Machine-learned estimates follow: all values approximate what the named method would give, and none is a calculation or measurement. Some random noise has been added.

If you need the binding energy (neutral pair relative to its separate neutral parts, positive if bound) for Ag substituting for Si immediately neighbouring Au on a host lattice site in silicon, estimated HSE06 gives 0.8 eV.
In estimated HSE06, the total binding energy associated with the vacancy-centred SnS3V cluster in Ge (remark: all defects neutral) is about 7.09 eV.
According to estimated HSE06, the overall binding energy for the vacancy-dopant cluster ZnSi3V in Ge (remark: all defects neutral) equals 1.3 eV.
Within estimated HSE06, the pair dissociation energy (energy needed to split the neutral pair into isolated neutral defects) for one O atom in place of a host Ge atom as a nearest neighbour of the Sc_Ge substitutional defect in SiGe comes to 3.2 eV.
We report the estimated HSE06 defect-pair binding energy (all species neutral, positive for attraction) for the 1NN complex of a single Y atom replacing Ge with the Zr interstitial in SiGe as 2.0 eV.
In the estimated HSE06 description of interstitial O trapped by a dopant-vacancy complex of composition B3V in Si, the trap binding energy (last interstitial only, all species neutral, positive if trapped) is 2.11 eV.
For a single Al2S2V defect in germanium, estimated HSE06 gives the total binding energy (energy released on assembling the neutral cluster from isolated neutral defects) as 5.4 eV.
The short answer is that the estimated HSE06 pair binding energy (energy of the isolated neutral defects minus that of the neutral pair) for the nearest-neighbour configuration of interstitial Zn and substitutional In on the Ge site in Ge (Fd-3m) is about 1.43 eV.
We consider a single La atom replacing Si as a nearest neighbour of Pt on a host lattice site in silicon (remark: all defects neutral), for which the estimated HSE06 defect-defect binding energy is 1.5 eV.
Within estimated HSE06, the vacancy-dopant cluster binding energy (amount by which the neutral cluster lies below all its isolated neutral parts) for a vacancy with two N and one Ga on neighbouring lattice sites in Ge comes to 3.9 eV.
With the estimated HSE06 functional, the binding energy (cost of moving the two defects far apart, all species neutral) for W substituting for Si immediately neighbouring the Ba-on-Si substitution in silicon works out to about 2.1 eV.
The estimated HSE06 data give the binding energy (cost of moving the two defects far apart, all species neutral) for a defect pair in Ge (Fd-3m) with an extra Cu atom between lattice sites next to Cr on a host lattice site as 2.3 eV.
The entry for the F_i defect and Te at a site normally held by Ge in adjacent positions in the Ge lattice records the estimated HSE06 binding energy (drop in energy from two distant neutral defects to one neutral pair) as about 1.7 eV.
Estimated HSE06 | Ge (Fd-3m) with the Sr-on-Ge substitution sitting right next to C occupying one Ge site | neutral-state binding energy | 1.29 eV
The table lists the estimated HSE06 defect binding energy (pair and separate parts all uncharged, positive means bound) for the first-neighbour pair formed by a single La atom replacing Si and a single Ta interstitial in silicon as 2.6 eV.
